This document contains no calculations or measurements, only machine-learned estimates of what each named method would give. Some random noise has been added.

Applied to the nearest-neighbour configuration of a single Ca atom replacing Ga and the Nb interstitial in wurtzite GaN, estimated HSE06 gives the neutral-pair binding energy (positive when the pair is more stable than its separate neutral parts) as about 3.8 eV.
Question: For an interstitial Li atom adjacent to As at a site normally held by O in α-quartz SiO2 (remark: all defects neutral), what is the binding energy in estimated HSE06? Answer: 3.49 eV.
Estimated r2SCAN+rVV10 | the interface between Bi(0001) and wurtzite-type GaN(10-10) containing 8.4e14 atoms/cm² of H (remark: this method failed its lab check) | work of separation | 0.3 J/m2
When germanium with a single Mn interstitial sitting right next to interstitial Cu is treated with estimated HSE06, the neutral complex binding energy is 0.4 eV.
The estimated r2SCAN segregation energy (dopant energy at the best interface site minus that inside the semiconductor) for a single Ti interstitial at the boundary between SiGe(001) and a film of amorphous Al0.6Hf0.4O1.7 (remark: an idealized interface; a learned potential made the glass) is -2.3 eV.
The estimated HSE06 prediction for the defect-defect binding energy of one Bi atom in place of a host As atom as a nearest neighbour of the Al vacancy in zinc-blende AlAs (remark: all defects neutral) is 1.2 eV.
